Approximate values from a learned model for real and hypothetical materials (not simulated directly).

With ML-HSE06, on the structure from r²SCAN+U, we obtain for ScV3O6 [P1] an optical dielectric constant ε∞ calculated with HSE06 of 5.1.
With ML-r²SCAN and HSE06, we obtain for AlTi(BO3)2 [P1] an optical dielectric constant of 3.3.
With ML-DFT (r2SCAN), we obtain for BaLaAuS3 [Cmcm] an optical dielectric constant of 6.3.
Calculations on CaCu2SnSeS3 [P1] with ML-hybrid DFT (HSE06) yield an optical dielectric constant of 6.2.
Calculations on C2H9N4CsO3S [P-1] with ML-r²SCAN and r²SCAN+rVV10 yield an optical dielectric constant of 2.6.
Calculations on Ca3SnSe2S2 [P4/mmm] with ML-r²SCAN and r²SCAN+rVV10 yield an optical dielectric constant of 11.
With ML-r²SCAN+U and HSE06, we obtain for Ba2Ni4WCl6O30 [Cm] an optical dielectric constant of 2.8.
With ML-hybrid DFT (HSE06), we obtain for BaY2O4 [Pnma] an optical dielectric constant of 3.8.
Calculations on BaAlH5 [P21/c] with ML-DFT (r2SCAN) yield an optical dielectric constant of 4.2.
Calculations on BeCd2Te3 [Cc] with ML-HSEsol yield an optical dielectric constant of 7.2.
With ML-hybrid DFT (HSE06), we obtain for La2MgSnO6 [R3] an optical dielectric constant of 4.0.
Calculations on HgBeSiO4 [I-4] with ML-DFT (r2SCAN) yield an optical dielectric constant of 3.6.